Read every value below as a machine-learned estimate of what the stated method would give, not as a calculation or measurement. Some random noise has been added.

Here the neutral-pair binding energy for a single Co interstitial directly beside an extra Pt atom between lattice sites in quartz-type GeO2 is given by ML-HSE06 as 2.5 eV.
The ML-r2SCAN prediction for the separation energy per unit area (after relaxation, impurity kept on the side that minimizes the energy) of the Ir(001)/LiF(110) (rock salt structure) stack with Cl at a coverage of 0.22 ML between the layers (remark: not checked against measurements) is 0.0 J/m².
In the case of SiGe, ordered as zinc blende (the real alloy is random) with a single Br atom replacing Si sitting right next to interstitial Sc (remark: all defects neutral), the binding energy from ML-HSE06 is 2.6 eV.
The short answer is that the ML-r2SCAN film-substrate work of separation (including relaxation, with the impurity remaining on the surface where it is more stable) for an overlayer of Re(0001) on PdSi(011) (MnP structure) with 0.54 ML of Si at the buried interface (remark: not checked against measurements) is 2.44 J/m2.
The value we adopt for the ML-r2SCAN interface segregation energy (lowest-energy interface site minus semiconductor bulk site) of amorphous Nb2O5 on Si(001) with substitutional Ge on the Si site at the interface (remark: an idealized interface; a learned potential made the glass) is 0.2 eV.
Note on Sb occupying one Si site at the interface of Si(111) with an overlayer of WB2 (remark: an idealized interface): energy of segregation (dopant at the optimal interface site minus dopant in the semiconductor) with ML-r2SCAN is -1.38 eV.
Question: For interstitial C at the boundary between Si(111) and a film of Pt (remark: an idealized interface), what is the minimum segregation energy (interface minus semiconductor interior, at the most favourable site) in ML-r2SCAN? Answer: -3.44 eV.
Checked the ML-HSE06 pair binding strength (energy by which the neutral pair lies below its separate neutral constituents) for interstitial Al as a nearest neighbour of one Sn atom in place of a host Ti atom in tetragonal SrTiO3 and got 0.5 eV.
ML-r2SCAN | interstitial Fe at an interface site in the TiRu (relaxed from COD 1537946)/Si(001) stack (remark: an idealized interface) | solute segregation energy (energy with the dopant at its preferred interface site less that with it in the semiconductor) | about -2.1 eV
Note on an interface holding 1.2e15 C atoms per square centimetre between In(101) and MoSi-ended Mo3Si(001) (A15 structure) (remark: this method has passed no lab check, and failed one on pairs that react): separation energy per unit area (after relaxation, impurity kept on the side that minimizes the energy) with ML-r2SCAN+rVV10 is 1.2 J/m².
ML-r2SCAN | an extra Ti atom between lattice sites at an interface site in the Sc (hcp)/Si(001) stack (remark: an idealized interface) | segregation energy (negative when the best interface site is more stable than a site inside the semiconductor) | about -1.81 eV
If you need the defect binding energy (pair and separate parts all uncharged, positive means bound) for Zn substituting for Ge with B at an interstitial site as its nearest neighbour in germanium, ML-HSE06 gives 1.52 eV.
For Cr(110) bonded to LaScO3(100) (orthorhombic perovskite structure) with 4.4e14 atoms/cm² of H in between (remark: this method failed a lab check: a work of adhesion's change between two substrates), the impurity-modified work of separation at the ML-r2SCAN+rVV10 level of theory is 1.76 J/m².
